Approximate values: calculated results with some random noise added.

At the approximate r²SCAN level, the minimum segregation energy for Ta in Pt at 500 K is -0.03 eV.
In the approximate HSE06 with spin–orbit coupling description of Sb_Si at the a-Ti0.33(Si,Ge)0.67/Si0.5Ge0.5 contact (sample 4, plane 1, site 2, neighbors: 2 Ti, 2 Ge, 2 Si), the n-SBH change is -0.05 eV.
For As for Si in the film (site 23, with 7 Ti and 2 Si as neighbours) at a contact of amorphous Ti0.50Si0.50 on Si, wide sample 7, the approximate r2SCAN (Ansatz, on VASP's structure) dopant segregation energy referenced to the bulk is -0.04 eV.
With exchange and correlation described by approximate r2SCAN+rVV10 with HSE06 band edges, the conduction band offset (AgGaS2 relative to AuBr) for the tetragonal AgGaS2 (101)/P-AuBr (001) interface is 0.1 eV.
The approximate r2SCAN+rVV10 with HSE06 band edges valence band offset (TiNBr relative to WSe2) for a WSe2/TiNBr heterobilayer (remark: unreliable, as it has next to no gap; this method failed a lab check: barrier for holes) is about -1.9 eV.
With exchange and correlation described by approximate HSE06, the (0/2+) charge transition level above the VBM for an oxygen–hydrogen defect pair (O_N–H_i) in c-BN is about 2.84 eV.
The approximate r2SCAN+rVV10 with HSE06 band edges data give the valence band offset (PtTe2 relative to PdS2) for a PdS2/PtTe2 heterobilayer (remark: this method failed a lab check: barrier for holes) as 2.08 eV.
For the valence band offset (Sb2Te2Se relative to Gd2O3) for the rhombohedral Sb2Te2Se (0001)/cubic Gd2O3 (110) interface (remark: 4f levels left out), the approximate r2SCAN+rVV10 with HSE06 band edges value is 1.51 eV.
Turning to vacancy-assisted diffusion of substitutional hafnium on indium sites in In2O3 (Ia-3, bixbyite, 2- charge state), the approximate r²SCAN Em (3D) amounts to about 2.91 eV.
If approximate r2SCAN (Ansatz, on VASP's structure) is used for the B-for-Si substitution in layer 2 of a-Ti0.50Si0.50/Si interface sample 26 (site 2, NN: 1 Ti + 4 Si), the resulting dopant segregation energy referenced to the bulk is about -1.1 eV.
In the approximate PBE0 description of a carbon–silicon defect pair (C_O–Si_Hf) in polar orthorhombic HfO2 (Pca21), the (1+/2+) charge transition level above the VBM is about 3.5 eV.
The entry for Se substituting for Ge in plane 5 (site 4, 3 Ge and 1 Si neighbors) at the a-Ti0.33(Si,Ge)0.67/Si0.5Ge0.5 interface, sample 4 records the approximate r2SCAN (VASP, relaxed) dopant segregation energy referenced to the bulk as -0.5 eV.
The segregation energy from bulk Si0.5Ge0.5 obtained with approximate r²SCAN for interstitial F at the Si0.5Ge0.5/Si(001) interface (1.69×10¹⁴ cm⁻²) (remark: the alloy is an ordered stand-in) is 0.0 eV.
For reference, the approximate r2SCAN (VASP, relaxed) dopant segregation energy referenced to the bulk for a-Ti0.33(Si,Ge)0.67/Si0.5Ge0.5 contact sample no. 3 with As_Ge at film site no. 5 (3 Ti + 2 Si coordination) is about -0.93 eV.
This section concerns an aluminum–vacancy defect pair (Al_Si–V_O) in hafnon (HfSiO4), whose (3−/2−) charge transition level above the VBM in approximate PBE0 is about 7.37 eV.
Modelling Y on Hf's site next to interstitial Cu in monoclinic HfO2 (P21/c) with approximate r²SCAN, one finds that the metastable (1−/0) charge transition level above the VBM is about 4.2 eV.
Question: For a strontium–tantalum defect pair (Sr_Hf–Ta_Hf) in monoclinic HfO2 (remark: the host may rearrange around Sr_Hf(0)), what is the binding energy Eb (neutral defects, > 0 is attractive) in approximate HSE06? Answer: 3.49 eV.
